compound & symmetry & method & result \\
\hline
CdZn4Se5 & I4/mmm & ML-r2SCAN+rVV10 & splitting between the lowest and second-lowest conduction bands 0.85 eV \\
Rb$_3$CdH$_5$ & I4/mcm & ML-r2SCAN shifted to the HSE06 gap & constringence 20.9 \\
C$_{10}$H$_{14}$N$_8$O$_4$Se$_2$ & P2$_1$/c & ML-r2SCAN+rVV10 shifted to the HSE06 gap & constringence 26.5 \\
SrAg2BiAs & P4/nmm & ML-r2SCAN+rVV10 & elastic stiffness C13 47 GPa \\